| Formula | Symmetry | Case | Functional | Remark | Result |
|---|---|---|---|---|---|
| Rh2Ir | I4/mmm | - | ML-r²SCAN | - | formation energy from the elements 0.0 eV per atom |
| K2LaYTe2Se2 | P3 | - | ML-r2SCAN+rVV10 | without LO-TO splitting | top zone-centre optical mode 182 cm⁻¹ |
| Cs2LaYTe4 | P2/m | - | ML-r2SCAN+rVV10 | - | mh* 0.7 m0 |
| Zn2TeS | I-42d | Br on S's site, in the growth that favours it most | ML-r2SCAN with HSE06 band edges | further charges may be stable | formation energy with the Fermi level at midgap 0.4 eV |
| NiAl2O4 | Imma | O migration by the vacancy mechanism, charge: -2, path: the easiest | ML-r2SCAN+U on a learned potential's paths | - | migration barrier Em 0.8 eV |
| KAlBP2O8(OH) | P2_1/c | - | ML-r²SCAN | - | formation energy from the elements -2.5 eV per atom |
| Li2BaCaP2(0001) surface | P-3m1 | - | ML-r²SCAN | - | surface energy γ 0.7 J/m^2 |
| Y6Sn5Te12Pt2S2 | P2_1 | - | ML-HSE06 | - | predicted electronic band gap 0.6 eV |
| ordered CaSe0.8S0.2(103) surface | Immm | from the bulk band edges | ML-HSE06 | - | ionization energy 5.2 eV |
| Au3Zn on AlN(0001) | - | - | ML-r²SCAN | - | interfacial energy γ 1.5 J/m^2 |
| YPS (Y2Si2O7) | P2_1/m | point defect Al_{Si}, under the most favorable growth conditions for the defect | ML-r2SCAN with HSE06 band edges | further charges may be stable | formation energy with the Fermi level at midgap 0.0 eV |
| CsTl4InGa4Ge5O20 | P-4 | - | ML-HSE06 | - | high-frequency relative permittivity 3.1 |
| NiB on AlGaSb2(001) | - | - | ML-r2SCAN with HSE06 band edges | this method failed a lab check | Ec − EF at the interface 0.4 eV |
| amorphous H42B27N23C8 at 2.229 g/cm³ | - | - | ML-r2SCAN+rVV10 | a learned potential made the glass | modulus of elasticity 219 GPa |
| BaGe(PO4)2 | C2/m | point defect In_{Ge}, under the most favorable growth conditions for the defect | ML-r2SCAN with HSE06 band edges | further charges may be stable | formation energy with the Fermi level at midgap -0.1 eV |
| MnPd14Sn(112) surface | P4/mmm | - | ML-r²SCAN | - | surface energy γ 1.5 J/m^2 |